formula; symmetry; case; method; tunnelling percent of conductivity
Tl3In(AsO4)2; C2/m; at 300 K; ML-r2SCAN meta-GGA; 41.8
SrBPaO5; P3121; at 300 K; ML-r2SCAN meta-GGA; 17.7
AgCrGeS4; Imma, No. 74; evaluated at temperature T = 300 K; ML-r2SCAN meta-GGA; 5.8
NdBiS3; Pnma, No. 62; evaluated at temperature T = 300 K; ML-r2SCAN meta-GGA; 13.9
Ac2NbFeO7; P2/m, No. 10; evaluated at temperature T = 300 K; ML-r2SCAN meta-GGA; 22.3
Zn8B5N10I; R3, No. 146; evaluated at temperature T = 300 K; ML-r2SCAN meta-GGA; 4.7
AgTaF6; C2/m, No. 12; evaluated at temperature T = 300 K; ML-r2SCAN meta-GGA; 34.1
LuNbO4; Pc, No. 7; evaluated at temperature T = 300 K; ML-r2SCAN meta-GGA; 10.1